{"compound": "orthorhombic barium dihydride", "method": "ML-r2SCAN", "me* [m0]": 0.75}
{"compound": "lanthanum tungsten nitride", "space_group": "C2/c, monoclinic", "method": "ML-r2SCAN, over all directions", "me* [m0]": 1.94}
{"compound": "Li2NpO6Pa", "space_group": "R-3, rhombohedral", "method": "ML-r2SCAN", "me* [m0]": 8.8}
{"compound": "AcCsO8S2", "space_group": "P21/m, monoclinic", "method": "ML-r2SCAN", "me* [m0]": 0.52}
{"compound": "Ag3HfS8Y3", "space_group": "R-3m, rhombohedral", "method": "ML-r2SCAN+rVV10", "me* [m0]": 0.88}
{"compound": "Cs4V2O7", "space_group": "C2/m", "method": "ML-r2SCAN", "me* [m0]": 6.1}
{"compound": "CaMgNa2P2", "space_group": "Pca21, orthorhombic", "method": "ML-r2SCAN+rVV10", "me* [m0]": 0.36}
{"compound": "SrMgP2O7", "space_group": "P21/c", "method": "ML-r2SCAN", "me* [m0]": 0.50}